Approximate values from a learned model for possibly hypothetical materials

According to ML-DFT-r2SCAN, a-In–Sn–Zn–Al–O (26.3 at.% In, 5.6 at.% Sn, 5.2 at.% Zn, 2.8 at.% Al and 60.1 at.% O) (remark: a learned potential made the glass) has a static dielectric constant of 15.3.

At the ML-DFT-r2SCAN level, amorphous Hf56La20Zr18Ca6 oxide (remark: a learned potential made the glass) shows a static dielectric constant of 20.9.

According to ML-DFT-r2SCAN, amorphous Zr80Ta20 oxide (remark: a learned potential made the glass) has a static dielectric constant of 23.3.

At the ML-DFT-r2SCAN level, a-Al–Y–Si–O–N (29.8 at.% Al, 6.8 at.% Y, 3.6 at.% Si, 55 at.% O and 4.8 at.% N) (remark: a learned potential made the glass) shows a static dielectric constant of 10.0.

At the ML-DFT-r2SCAN level, a-B–Te–Si–O (19 at.% B, 10.9 at.% Te, 6.6 at.% Si and 63.5 at.% O) (remark: a learned potential made the glass) shows a static dielectric constant of 7.8.

According to ML-DFT-r2SCAN, a-Si–Ba–O–N (38.6 at.% Si, 3.4 at.% Ba, 13.4 at.% O and 44.7 at.% N) (remark: a learned potential made the glass) has a static dielectric constant of 8.5.

According to ML-DFT-r2SCAN, amorphous Ti58Sn42 oxide (remark: a learned potential made the glass) has a static dielectric constant of 21.3.

At the ML-DFT-r2SCAN level, a-B–O–N (47.1 at.% B, 17.5 at.% O and 35.4 at.% N) (remark: a learned potential made the glass) shows a static dielectric constant of 5.26.